# Approximate values from a learned model for possibly hypothetical materials (not simulated directly)

Calculations on MgK₄O₃ in #9 with ML-r2SCAN yield an electronic permittivity by r2SCAN of 2.8.
With ML-r²SCAN, from the Fermi surface, we obtain for Pd₂CuAgF₈ in #123 a mean plasma frequency of 1.3 eV.
With ML-r²SCAN+rVV10, we obtain for the (203) facet of AgPd₂ in #62 a work function of 5.0 eV.
Calculations on Zn₂PtSc₈ in #12 with ML-r2SCAN yield an energy of formation of -0.4 eV per atom.
With ML-r2SCAN, we obtain for the (010) facet of AlSrSiN₃ in #9 (from the bulk band edges) an ionization potential of 4.4 eV.
With ML-r²SCAN+rVV10, we obtain for the (101) facet of AlKCs₂Te₃ in #62 an ionization potential of 3.6 eV.
With ML-r2SCAN, we obtain for Al₂Co₄MnHf in #123 a bulk modulus of 177 GPa.
With ML-r2SCAN, we obtain for Pt₄Sc₃Ca₃ in #146 an energy of formation of -1.0 eV per atom.
Calculations on substitutional iron on the tungsten site in WRbSbO₆ in #91 with ML-r²SCAN with HSE06 band edges (remark: further charges may be stable) yield a transition level above valence band (+1/0) of 1.1 eV.
With ML-r²SCAN with HSE06's shift, we obtain for amorphous Ge9Sb57Se34 (remark: a learned potential made the glass; this method failed a lab check) an estimated Tauc gap of 0.4 eV.
Calculations on the (101̄4) facet of HoAl₆AsPd₆ in #146 with ML-RPBE yield an adsorption energy of H by RPBE of -0.2 eV.
With ML-r²SCAN+rVV10, we obtain for amorphous zinc zirconium oxide (Zn₀.₇₄Zr₀.₂₆O₁.₂₆) (remark: a learned potential made the glass) a Young's modulus of 101 GPa.
With ML-HSE06, we obtain for a tin vacancy defect in SnCuYSe₃ in #63 (remark: further charges may be stable) a transition level above valence band (+1/0) of 0.0 eV.
With ML-RPBE, we obtain for the (221) facet of Cu₃Co₅ in #65 an adsorption energy of C by RPBE of 2.3 eV.
With ML-r²SCAN+rVV10, we obtain for the Al(111) [Fm3̄m]/RbSmS₂(0001) [R3̄m] interface (remark: this method failed a lab check) a work of separation of 0.2 J/m².
Calculations on Ga and Ti on each other's sites in Ti2Ga in I4/mcm (charge: 0) with ML-r2SCAN yield an energy to exchange two nearby atoms of 1.8 eV.
With ML-r²SCAN+rVV10, we obtain for Hf₂ZnH₈C₈O₁₂ in #2 an estimated band gap of 3.8 eV.
With ML-r²SCAN+rVV10, we obtain for Cu(001)/MnP-structured NiSi(011) (remark: this method failed a lab check) a work of separation of 3.1 J/m².
With ML-r²SCAN+rVV10 with HSE06 band edges, we obtain for P63/mmc Zr(10-10) on I4/mmm Ba4Sb2O(001) (remark: this method failed a lab check) an electron barrier of 0.0 eV.
With ML-r²SCAN+rVV10 with HSE06 band edges, we obtain for RbErS₂(101̄4) [R3̄m] on BaSnO₃(110) [Pm3̄m], coincidence cell 2 (remark: 4f levels left out) a valence offset (film less substrate) of 2.4 eV.
Calculations on amorphous Y₂₀.₂Si₁₉.₄O₄₂.₉N₁₇.₅ with an ML model of a learned potential yield a density of 4.1 g/cm³.
Calculations on Pd₂IrGa₃₃Sr₃ in #204 with ML-r2SCAN yield an energy of formation of -0.2 eV per atom.
With ML-r²SCAN+rVV10, we obtain for amorphous S-Te-Sb (27 at.% Te and 18 at.% Sb, balance S) (remark: a learned potential made the glass) a formation energy of 0.0 eV/atom.
With ML-r2SCAN, we obtain for FeYSe₂O in #14 a static permittivity of 21.